Throughout this document, values are a machine-learned model's estimates of what the named functional would produce, not calculations or measurements. Some random noise has been added.

For 1L-MoTe2 with substitutional Y on the Te site sitting right next to an extra W atom on the monolayer (remark: all defects neutral), the defect-pair binding energy at the ML-hybrid DFT (HSE06) level of theory is 1.4 eV.
The pairing energy (energy cost of separating the pair) for neutral pair from neutral constituents obtained with ML-hybrid DFT (HSE06) for Ru substituting for La adjacent to Cl substituting for O in A-lanthanum oxide is 1.0 eV.
Checked the ML-hybrid DFT (HSE06) complex binding energy (neutral pair from neutral constituents, positive means attraction) for W on Sn's site next to interstitial Sc in rutile SnO2 (P42/mnm) and got 0.3 eV.
The ML-hybrid DFT (HSE06) prediction for the complex binding energy (neutral defects, > 0 is attractive) of a N_O-W_Ga pair in IGZO (InGaZnO4) (P2/m, compositionally ordered alloy) is about 2.38 eV.
Evaluating the complex binding energy (sum of the two neutral formation energies minus that of the neutral pair) for O at a site normally held by Se next to Pt occupying one W site in 1L-WSe2 with ML-hybrid DFT (HSE06) gives 0.5 eV.
If ML-hybrid DFT (HSE06) is used for the Au(i)-Cr(Ca) complex in fluorite CaF2, the resulting binding energy (positive if they attract) (between neutral defects) is about 5.20 eV.
If ML-hybrid DFT (HSE06) is used for the P_{Sc}–Bᵢ center in C-type scandia, the resulting Eb for neutral pair from neutral constituents (positive if bound) is about 2.6 eV.
ML-hybrid DFT (HSE06) puts the binding energy (positive if they attract) (between neutral defects) for N on S's site next to interstitial Mn in 2H-WS2 (P63/mmc) at 1.9 eV.
For a defect pair of a Si dopant on a P site and the Hf interstitial in zinc-blende gallium monophosphide (F$\bar{4}$3m), we find the ML-hybrid DFT (HSE06) binding energy (neutral pair from neutral constituents, isolated defects minus complex) to be 2.7 eV.
The ML-hybrid DFT (HSE06) data give the E_bind for neutral pair from neutral constituents (energy released on pairing) for the oxygen–gallium complex (O_N–Ga_B) in h-BN as about 2.4 eV.
Within ML-hybrid DFT (HSE06), the pairing energy (energy cost of separating the pair) for neutral defects for Si-site Cu adjacent to Si-site Ge in quartz (silicon(IV) oxide) (P3_221) comes to 0.85 eV.
Result for a vacancy of O next to interstitial Na in rutile GeO2 (P42/mnm), ML-hybrid DFT (HSE06) level, binding energy (neutral defects, energy released on pairing): 1.2 eV.
For the selenium–oxygen complex (Se_O–O_i) in ZnO, ML-hybrid DFT (HSE06) gives the E_b for neutral defects (> 0 is attractive) as 0.25 eV.
Result for an interstitial Fe atom next to an interstitial Pt atom in alpha-quartz silicon(IV) oxide, ML-hybrid DFT (HSE06) level, E$_{bind}$ for neutral defects (energy released on pairing): 2.0 eV.
For a system consisting of a vacancy of O next to Sc on Ti's site in tetragonal SrTiO3 (I4/mcm), the ML-hybrid DFT (HSE06) binding energy Eb (neutral defects, positive if bound) is about 2.68 eV.
